Estimates for ideal, clean interfaces

Formula	Method	Remark	Result
γ-Ni(110)/hexagonal Hf5Si3(10-10) interface	ML-estimated r2SCAN+rVV10	-	separation work 4.3 J m-2
hexagonal PtSn(10-10)/cubic vanadium nitride (100) interface	ML-estimated r2SCAN+rVV10	-	separation work 1.06 J m-2
hexagonal terbium(0001)/hexagonal magnesium diboride (10-11) interface	ML-estimated r2SCAN+rVV10	-	separation work 3 J m-2
Pm-3m TiRu(110) on Fm-3m Pb(111)	ML-estimated r2SCAN+rVV10	-	separation work 2.43 J m-2
tetragonal Ti4O5(001)/fcc copper(100) interface	ML-estimated r2SCAN+rVV10	-	separation work 1.95 J m-2
W(110) on Ni2Si(101) (Co2Si structure)	ML-estimated r2SCAN+rVV10	this method has passed no lab check, and failed one on pairs that react	ideal work of separation (W_sep) 4.84 J m-2
cubic SrTl(111)/orthorhombic yttrium monosilicide (010) interface	ML-estimated r2SCAN+rVV10	-	separation work 1.35 J m-2
orthorhombic titanium digermanide (111)/tetragonal pentamolybdenum trisilicide (100) interface	ML-estimated r2SCAN+rVV10	-	separation work 3.56 J m-2